{"compound": "Cu(110) with a CoAl(110) overlayer", "method": "ML-r²SCAN+rVV10", "contact potential difference (CPD) [eV]": 0.5}
{"compound": "amorphous Si87Lu13 oxide", "method": "ML-r²SCAN+rVV10", "remark": "a learned potential made the glass", "average coordination number of the cations": 4.2}